Machine-learning estimates, not calculations

Ba(110) in contact with N-ended tungsten carbide-type TaN(0001) was studied in surrogate r2SCAN+rVV10 (remark: this method has passed no lab check, and failed one on pairs that react), where its W_sep equals 3.59 J/m².
Im-3m Fe(110) on F-43m InSb(110) was studied in surrogate r2SCAN+rVV10 (remark: this method failed a lab check: work of separation), where its W_sep equals 2.02 J/m².
C2/m As2Te3(001) on R-3c PrAlO3(01-12) was studied in surrogate r2SCAN+rVV10, where its W_sep equals 0.71 J/m².
Rh(111) on YF3(111) (β-YF3 structure) was studied in surrogate r2SCAN+rVV10 (remark: this method failed a lab check: a work of adhesion's change between two substrates), where its W_sep equals 0.68 J/m².